Surrogate-model predictions (not simulated directly)

ML-r2SCAN+rVV10 run on Rb2Bi4Te7 [#11], neutral Te vacancy, Te-rich finished: formation energy E_f = 1.6 eV
ML-r²SCAN run on Sn5Tl3 [#164], neutral Sn vacancy, Sn-rich finished: formation energy E_f = 0.2 eV
ML-r²SCAN run on BeN [Pbca], neutral Be vacancy, Be-rich finished: formation energy E_f = 4.9 eV
ML-r²SCAN run on GaGeTe [#166], neutral Te vacancy, Te-rich finished: formation energy E_f = 2.7 eV
ML-r²SCAN run on PrB6 [#221], neutral Pr vacancy, Pr-rich finished: formation energy E_f = 3.9 eV
ML-r²SCAN run on Ba3LaNb3S12 [#146], neutral S vacancy, S-rich finished: formation energy E_f = 2.2 eV
ML-r2SCAN+U run on BaTiO3 [#166], neutral Ti vacancy, Ti-rich finished: formation energy E_f = 13.7 eV
ML-r2SCAN+rVV10 run on CuAl3Se5 [#122], neutral Cu vacancy, Cu-rich finished: formation energy E_f = 0.5 eV